Estimates for ideal, clean interfaces

film of Pt3Ge(101) [I4/mcm] on yttrium orthoferrite (110) [Pnma]
functional: surrogate r²SCAN+rVV10
remark: this method failed a lab check: work of separation
work of interfacial separation: 1.95 J m-2

I4/mmm Pt2Si(100) on Immm V3B4(001)
functional: surrogate r²SCAN+rVV10
work of interfacial separation: 3.99 J m-2

Pmn21 WTe2(001) on F-43m SiC(111)B
functional: surrogate r²SCAN+rVV10
remark: this method failed a lab check: work of separation
work of interfacial separation: 0.78 J m-2

film of palladium silicide (0001) [P-62m] on TmIn3(111) [Pm-3m]
functional: surrogate r²SCAN+rVV10
work of interfacial separation: 2.59 J m-2

film of thorium(111) [Fm-3m] on copper(II) sulfide (0001) [P63/mmc]
functional: surrogate r²SCAN+rVV10
work of interfacial separation: 4.23 J m-2

film of gallium oxide (01-12) [R-3c] on carbon(110) [Fd-3m]
functional: surrogate r²SCAN+rVV10
work of interfacial separation: 2.28 J m-2

R-3 Pd20Te7(01-12) on Cmcm YGe3(010)
functional: surrogate r²SCAN+rVV10
work of interfacial separation: 3.07 J m-2

film of SRO(010) [Pnma] on TbMg(100) [Pm-3m]
functional: surrogate r²SCAN+rVV10
work of interfacial separation: 5.78 J m-2